Estimates, from a fitted model

For each compound: ML-estimated volume per atom [Å³]; ML-estimated Young's modulus [GPa]; ML-estimated compression modulus [gigapascals]
VBiCuO₅ 13.13 82 60
Er2Mo3Cr2Se2O17 [P21/m] 14.38 87 66
Cd₄B₄P₂O₁₅ 10.80 122 110
RbHgSb3S6 [P21/c] 26.7 30.5 22
Co₃BiS₂IO₈ 15.38 68 53
ZnCuSm 19.78 65 68
TcTlF₅ 15.85 28.7 24
Nd₇BAs₂O₁₇ 14.11 139 130
Gd₂Si₃Mo₂ 18.51 177 120
Li₄Cu₀.₉₇Ni₀.₀₃TeO₆ 9.45 131 90
Pr₂Mg₀.₉₇Ni₂Hg₀.₀₃ 22.0 60 57
RbYb(MoO₄)₂ [Pbcn, no. 60] 15.99 70 53
Ni3PdPt2 13.05 209 220
FeW2O10 14.93 53 36
La₀.₈₂Ti₃Sc₃.₁₈O₁₂ 11.39 220 170
CdNdRh₄ 17.34 142 150
Zr₀.₆Au₀.₄ 20.2 134 130
Nd₃InMoO₉ 13.41 157 140
Cs3K2ZnIn2Cl13 30.3 20.8 16
Na₈TaAg₃F₁₈ 13.53 47.5 41
NaSr3Ir2O9 13.05 107 110
CsCa₂TaO₆ 15.91 106 80
C5BrF7 14.18 9.7 8
C₂NOBr₂F 19.08 11.5 7.8